Compound & Symmetry & System & Theory & Remark & Result \\
\hline
Cd2SnGeP4 & I-4, No. 82 & indium-on-cadmium substitution (In_Cd) & ML-HSE06 hybrid DFT & further charges may be stable & (+1/0) defect level above the top of the valence band 1.4 eV \\
Hg0.5625Zn0.4375Te/In0.8125Al0.1875As0.9375Sb0.0625 on In0.75Al0.25P(110) & - & - & ML-HSE06 with spin–orbit coupling & this method failed a lab check & conduction-band edge of In0.8125Al0.1875As0.9375Sb0.0625 above that of Hg0.5625Zn0.4375Te -0.1 eV \\
C18H14La2O4Zn & C2/c, No. 15 & - & ML-HSE06 hybrid DFT & - & predicted bandgap energy 4.6 eV \\
Zn3PbPt2 & P-62m & (10-10) surface & ML-r2SCAN meta-GGA & - & vacuum work function 4.1 eV \\